Machine-learning estimates, not calculations

tetragonal TiGa3 (112) on hexagonal NbB2 (11-20) by ML-r2SCAN+rVV10 => work of separation 3.29 J/m²
cubic TiN (100) on cubic SrMg (110) by ML-r2SCAN+rVV10 => work of separation 1.24 J/m²
cubic LiCl (100) on tetragonal BiOI (001) by ML-r2SCAN+rVV10 => work of separation 0.18 J/m²
Fm-3m PbSe(100) on Fm-3m YN(100) by ML-r2SCAN+rVV10 => work of separation 0.67 J/m²
Ir (111) coating on C-terminated Ti3AlC (001) (antiperovskite type) by ML-r2SCAN+rVV10 (remark: this method has passed no lab check, and failed one on pairs that react) => work of separation 4.6 J/m²
TaN (10-11) (P-62m) on hexagonal TaB2 (10-11) by ML-r2SCAN+rVV10 => work of separation 2.86 J/m²
cubic Pt (110) on orthorhombic CaSnO3 (010) by ML-r2SCAN+rVV10 (remark: this method failed a lab check: work of separation) => work of separation 1.94 J/m²
rhombohedral CrI3 (0001) on monoclinic ZnWO4 (110) by ML-r2SCAN+rVV10 => work of separation 0.35 J/m²